These calculated values have been blurred a little, so none is exact

approximate r2SCAN run on GaP, diffusing Al interstitials with charge +1, zinc-blende finished: kinetic barrier to long-range diffusion (in all three dimensions) = 0.92 eV
approximate HSE06 run on GeO2 in P3121, F migration by the vacancy mechanism, α-quartz, on O's site, paired with a vacancy of O, charge +1 finished: diffusion barrier (in all three dimensions) = 3.46 eV